Surrogate-model predictions

formula, symmetry, case, functional, remark, result
theta-alumina, -, complex of Al-site B and Al-site Sc, surrogate HSE, shallow levels aren't counted, (+1/0) donor level below the conduction band 5.85 eV
TiO2, P42/mnm, "Cr migration by the interstitial mechanism, rutile, charge +6", ML-r²SCAN, -, migration barrier 1.09 eV
alpha-quartz silica, -, complex of Si-site Hf and Si-site Sr, estimated HSE, -, "complex binding energy ((Hf_Si-Sr_Si)⁻² from Hf_Si⁰ + Sr_Si⁻², energy released on pairing) 0.11 eV"
hafnium oxide (HfO₂), No. 29, complex of Hf-site W and the Hf vacancy, estimated HSE, shallow levels aren't counted, (-2/-3) triple acceptor level above the valence band 3.92 eV
fluorite-type cobalt disilicide, -, migration of the La_Co–V_Co pair, estimated r²SCAN, -, migration barrier 2.85 eV
rhombohedral lithium tantalate, -, "Pt diffusing interstitially, charge state +2", ML-r²SCAN, -, migration barrier 2.11 eV
HfZrO4, Pc, "Zn on Hf's site next to interstitial Mn, an ordered alloy", surrogate HSE, -, "complex binding energy ((Zn_Hf-Mnᵢ)⁻⁴ from Zn_Hf⁻² + Mnᵢ⁻², energy released on pairing) 0.29 eV"
CaF2, Fm-3m, La on Ca's site next to interstitial N, surrogate HSE, -, "complex binding energy ((La_Ca-Nᵢ)⁺³ from La_Ca⁺¹ + Nᵢ⁺², energy released on pairing) -0.85 eV"
cubic diamond (carbon), -, complex of a substitutional P atom and interstitial F, ML-predicted HSE, -, "complex binding energy ((P_C-Fᵢ)⁰ from P_C⁺¹ + Fᵢ⁻¹, energy released on pairing) 0.97 eV"
c-indium oxide, -, complex of In-site Sn and interstitial C, ML-estimated HSE, -, "complex binding energy (Fermi level at the host's own trapped hole's level, energy released on pairing) -1.54 eV"
monoclinic zirconia, -, complex of Zr-site Nb and Zr-site Ti, ML-predicted HSE, -, "complex binding energy ((Nb_Zr-Ti_Zr)⁻¹ from Nb_Zr⁰ + Ti_Zr⁻¹, energy released on pairing) 0.07 eV"
rutile tin dioxide, -, "Ge diffusing interstitially, charge state +2", ML-estimated HSE, -, migration barrier 1 eV
alpha-germanium, -, complex of a substitutional S atom and a substitutional Te atom, surrogate HSE, -, "complex binding energy ((S_Ge-Te_Ge)⁺² from S_Ge⁰ + Te_Ge⁺², energy released on pairing) 1.47 eV"
tungstenite (tungsten disulfide), No. 194, complex of interstitial Li and interstitial Mn, ML-predicted HSE, shallow levels aren't counted, (+2/+1) double donor level above the valence band 0.86 eV
zinc-blende gallium phosphide, No. 216, complex of Ga-site Sb and interstitial Na, ML-estimated HSE, shallow levels aren't counted, (+3/+1) transition level above the valence band 0.8 eV
InGaAs2, P-4m2, "Li migration by the interstitial mechanism, ordered zinc-blende, charge +1", ML-estimated r²SCAN, -, migration barrier 0.48 eV
wurtzite AlN, P63mc, Fe on Al's site next to interstitial O, ML-HSE, -, "complex binding energy (Fermi level in the middle of the gap, energy released on pairing) 0.3 eV"
Si3N4, P63/m, "Zn migration by the interstitial mechanism, β-phase, charge 0", ML-predicted HSE, -, migration barrier 0.12 eV
diamond cubic silicon, -, complex of a substitutional Au atom and interstitial Cl, ML-predicted HSE, -, "complex binding energy (Fermi level in the middle of the gap, energy released on pairing) 1.14 eV"
monoclinic gallium oxide, -, complex of Ga-site Si and Ga-site W, estimated HSE, -, "complex binding energy (neutral pair from neutral constituents, energy released on pairing) -0.04 eV"
α-gallium nitride, -, complex of N-site P and Ga-site Ti, estimated HSE, -, "complex binding energy (Fermi level in the middle of the gap, energy released on pairing) 0.08 eV"
4H-silicon carbide, -, "migration of the Ti_Si–V_Si pair, charge state -2", estimated r²SCAN, -, migration barrier 3.78 eV
Si2N2O, Cmc21, S on O's site next to Zn on Si's site, estimated HSE, -, "complex binding energy ((S_O-Zn_Si)⁰ from S_O⁰ + Zn_Si⁰, energy released on pairing) 2.67 eV"
bcc tungsten, -, migration of the As_W–V_W pair, surrogate r²SCAN, -, migration barrier 2.04 eV